In place of calculations or measurements, all entries below give a machine-learned model's estimate of what the named method would yield. Some random noise has been added.

The interstitial-to-cluster binding energy that ML-estimated hybrid DFT (HSE06) assigns to diamond-cubic germanium containing an extra Ti atom between lattice sites attached to a vacant site bordered by three Bi in substitutional positions (remark: all defects neutral) is about 1.1 eV.
For a system consisting of a Nb interstitial paired with a Na interstitial in germanium, the ML-estimated hybrid DFT (HSE06) binding energy (neutral defects, energy released on pairing) is 0.90 eV.
System: a B–Zn defect pair (B(Ge)–Zn(Ge)) in Ge; functional: ML-estimated hybrid DFT (HSE06); binding energy (positive if they attract) (between neutral defects): about 0.2 eV.
Next is N on Ge's site next to vanadium on Ge's site in zinc-blende SiGe (F-43m, an ordered alloy), where ML-estimated hybrid DFT (HSE06) puts the pair binding energy (energy cost of separating the pair) for neutral pair from neutral constituents at 1.10 eV.
When Ba on Ge's site next to interstitial N in diamond-cubic Ge (Fd-3m) is treated with ML-estimated hybrid DFT (HSE06), the E_bind (neutral pair from neutral constituents, positive means attraction) is 2.1 eV.
Method: ML-estimated hybrid DFT (HSE06); property: pair binding energy (neutral defects, positive if bound); structure: the boron-platinum pair (B_Ge–Pt_Ge) in Ge (germanium); value: about -0.3 eV.
For an interstitial Ag atom neighboring an Au substitutional in diamond cubic Si (Fd-3m), we find the ML-estimated hybrid DFT (HSE06) binding energy (positive if they attract) (between neutral defects) to be about 1.4 eV.
ML-estimated hybrid DFT (HSE06) puts the binding energy (positive if they attract) (between neutral defects) for interstitial C next to interstitial Mn in diamond-cubic Ge (Fd-3m) at 2.2 eV.
For an interstitial Ru atom held at the B2V complex in diamond cubic Si (remark: all defects neutral), the ML-estimated hybrid DFT (HSE06) binding energy of the added interstitial is about 4.2 eV.
Note on a substitutional indium impurity at the germanium site adjacent to a substitutional tungsten impurity at the germanium site (In_{Ge}–W_{Ge}) in zinc-blende SiGe (ordered alloy): association energy for neutral defects (energy cost of separating the pair) with ML-estimated hybrid DFT (HSE06) is 0.5 eV.
System: the defect in germanium made by adding the Cu interstitial to a vacant site bordered by two Se in substitutional positions (remark: all defects neutral); functional: ML-estimated hybrid DFT (HSE06); interstitial-to-cluster binding energy: about 2.89 eV.
Next is the magnesium–iron complex (Mg$_{Ge}$–Fe$_{i}$) in Ge (germanium), where ML-estimated hybrid DFT (HSE06) puts the binding energy (positive if they attract) (between neutral defects) at 2.1 eV.
In the ML-estimated hybrid DFT (HSE06) description of a pair made of a Cu atom occupying a Si lattice site and a W atom occupying a Ge lattice site in zincblende Si0.5Ge0.5 (an ordered alloy), the Eb (energy released on pairing) for neutral pair from neutral constituents is 0.9 eV.
When nickel in an interstitial position adjacent to sulfur in an interstitial position in diamond cubic Si is treated with ML-estimated hybrid DFT (HSE06), the pair binding energy for neutral pair from neutral constituents (energy cost of separating the pair) is 1.37 eV.
We consider an interstitial Cu atom held at the dopant-decorated vacancy GeV in diamond cubic silicon (Fd-3m) (remark: all defects neutral), for which the ML-estimated hybrid DFT (HSE06) interstitial trapping energy is 4.0 eV.
Note that the ML-estimated hybrid DFT (HSE06) complex binding energy (positive if bound) for neutral defects for the Ru interstitial next to the W interstitial (Ru_i–W_i) in zinc-blende Si0.5Ge0.5 (ordered mixed crystal) is about 1.07 eV.
